Estimates for ideal, clean interfaces

compound; theory; remark; work of separation [J/m²]
Co2Al9(101) (P2_1/c) grown on B6P(0001) (R-3m); ML-estimated r2SCAN+rVV10; this method failed a lab check: work of separation; 3.34
Fe(100) (Im-3m) grown on TaN(11-20) (P-6m2); ML-estimated r2SCAN+rVV10; -; 4.2
MnPS3(001) (C2/m) grown on RbDyO2(0001) (R-3m); ML-estimated r2SCAN+rVV10; -; 0.27
R-3m Y2C(10-14) on P63/mmc PtSb(10-11); ML-estimated r2SCAN+rVV10; -; 2.84
W(110) (Im-3m) grown on Ag5SbS4(010) (Cmc2_1); ML-estimated r2SCAN+rVV10; this method failed a lab check: work of separation; 3.12
Cu(001) on NbB(010) (CrB structure); ML-estimated r2SCAN+rVV10; this method has passed no lab check, and failed one on pairs that react; 3.61
RhSi(110) covered by Ir(111); ML-estimated r2SCAN+rVV10; this method has passed no lab check, and failed one on pairs that react; 3.89
MnIr(112) (P4/mmm) grown on Li2CeP2(10-11) (P-3m1); ML-estimated r2SCAN+rVV10; this method failed a lab check: work of separation; 2.29
Im-3m W(111) on R-3m Sr2NI(0001); ML-estimated r2SCAN+rVV10; this method failed a lab check: work of separation; 0.6
HfRu(110) (Pm-3m) grown on Ta(110) (Im-3m); ML-estimated r2SCAN+rVV10; -; 5.46
Pt(111) (Fm-3m) grown on MgS(100) (Fm-3m); ML-estimated r2SCAN+rVV10; this method failed a lab check: work of separation; 1.39
LaZn5(10-10) (P6/mmm) grown on Ho(0001) (P6_3/mmc); ML-estimated r2SCAN+rVV10; -; 2.77
Ba2ZnN2(001) (I4/mmm) grown on SnF3(100) (Fm-3m); ML-estimated r2SCAN+rVV10; -; 1.55
Ru(0001) (P6_3/mmc) grown on TmAu(110) (Pm-3m); ML-estimated r2SCAN+rVV10; -; 3.66
CuAu3(100) (Pm-3m) grown on Co2Al9(001) (P2_1/c); ML-estimated r2SCAN+rVV10; -; 3.32
P-421c Pd4S(110) on I-42d ZnGeAs2(100); ML-estimated r2SCAN+rVV10; this method failed a lab check: work of separation; 2.46
Pm-3m PrB6(111) on Pm-3m SrTl(111); ML-estimated r2SCAN+rVV10; -; 1.5
GaP(110) (F-43m) grown on K2Pt(110) (Fm-3m); ML-estimated r2SCAN+rVV10; -; 0.96
CuSe2(010) (Pnnm) grown on KCl(100) (Fm-3m); ML-estimated r2SCAN+rVV10; this method failed a lab check: work of separation; 0.22
Th3N4(01-15) (R-3m) grown on Ge(111) (Fd-3m); ML-estimated r2SCAN+rVV10; -; 1.79
Sr(0001) (P6_3/mmc) grown on Cr2AlC(0001) (P6_3/mmc); ML-estimated r2SCAN+rVV10; -; 2.1
ZrW2(100) (Fd-3m) grown on SrO(100) (Fm-3m); ML-estimated r2SCAN+rVV10; this method failed a lab check: work of separation; 1.73
Ta2Se3(10-1) (P2_1/m) grown on Pr2O2S(0001) (P-3m1); ML-estimated r2SCAN+rVV10; this method failed a lab check: work of separation; 0.55
NaF(110) covered by TiAl(101); ML-estimated r2SCAN+rVV10; this method failed a lab check: a work of adhesion's change between two substrates; 0.77
Pm-3n Mo3Si(110) on P4/mbm Nb3Si2(100); ML-estimated r2SCAN+rVV10; -; 4.81
Na(110) on PdSi(111) (MnP structure); ML-estimated r2SCAN+rVV10; this method has passed no lab check, and failed one on pairs that react; 1.44
FeAl6(111) (Cmcm) grown on SiO2(10-11) (P3_221); ML-estimated r2SCAN+rVV10; this method failed a lab check: work of separation; 2.09
PdCoO2(01-12) (R-3m) grown on Co2AlSi2(0001) (P-3m1); ML-estimated r2SCAN+rVV10; -; 2.25
LaSn3(110) (Pm-3m) grown on ZrTe3(001) (P2_1/m); ML-estimated r2SCAN+rVV10; -; 0.9
GaAs(110) (F-43m) grown on CsPbF3(110) (Pm-3m); ML-estimated r2SCAN+rVV10; -; 0.51
F-43m GaAs(111)B on R-3m KTbS2(0001); ML-estimated r2SCAN+rVV10; -; 0.74
B-terminated MgB2(10−14) covered by Ta(110); ML-estimated r2SCAN+rVV10; this method has passed no lab check, and failed one on pairs that react; 3.42